Surrogate-model predictions

Task: estimate the estimated HSE06 result for the titanium-tantalum pair (Ti(Hf)–Ta(Hf)) in polar orthorhombic HfO2 (Pca21, orthorhombic).
Answer: binding energy (positive if they attract) (Ta_Hf(0) + Ti_Hf(-1) → Ta_Hf–Ti_Hf(-1)) 0.16 eV

Task: estimate the ML-estimated HSE06 result for the carbon-barium pair (C(N)–Ba(Ga)) in hexagonal GaN.
Answer: binding energy (positive if they attract) (between neutral defects) 1.04 eV

Q: What does ML-predicted HSE06 give for interstitial Li next to interstitial Li in α-quartz SiO2 (P3221)?
A: The binding energy (positive if they attract) (Fermi level at mid-gap) is -1.17 eV.

Q: What does ML-predicted HSE06 give for Ti on Si's site next to interstitial Na in diamond cubic Si (Fd-3m)?
A: The binding energy (positive if they attract) (Fermi level at the valence band's top) is 0.18 eV.